Estimates for ideal, clean interfaces

## Pd₃P₂S₈(0001) covered by WSi₂(110)
ML-estimated r2SCAN+rVV10 results
remark: this method failed a lab check: work of separation
work of separation: 0.63 J/m2

## P21/m NbSe3(001) on Pm-3m CsPbF3(100)
ML-estimated r2SCAN+rVV10 results
remark: this method failed a lab check: work of separation
work of separation: 0.37 J/m2

## P63mc AlN(10-10) on Pnma Sr2Sn(001)
ML-estimated r2SCAN+rVV10 results
work of separation: 1.34 J/m2

## P-6m2 LiPd(10-10) on Cmcm ZrSi2(010)
ML-estimated r2SCAN+rVV10 results
work of separation: 3.73 J/m2

## TiB₂(0001) covered by α-W(100)
ML-estimated r2SCAN+rVV10 results
work of separation: 6.11 J/m2

## SrMg(100) covered by TiSe(10-10)
ML-estimated r2SCAN+rVV10 results
work of separation: 1.33 J/m2

## YbIn(100) covered by ZrTe(11-20)
ML-estimated r2SCAN+rVV10 results
work of separation: 1.73 J/m2

## P63/mmc Co(10-11) on Pnma ZrGe(110)
ML-estimated r2SCAN+rVV10 results
work of separation: 3.01 J/m2

## Zr₃AlN(021) covered by NiGe(101)
ML-estimated r2SCAN+rVV10 results
work of separation: 4 J/m2

## SrS₂(001) covered by WSi₂(001)
ML-estimated r2SCAN+rVV10 results
remark: this method failed a lab check: work of separation
work of separation: 2.39 J/m2

## Cu₂GeTe₃(101) covered by RuAl(111)
ML-estimated r2SCAN+rVV10 results
work of separation: 3.41 J/m2

## Cu₂CdSnTe₄(101) covered by NiCl₂(0001)
ML-estimated r2SCAN+rVV10 results
work of separation: 0.21 J/m2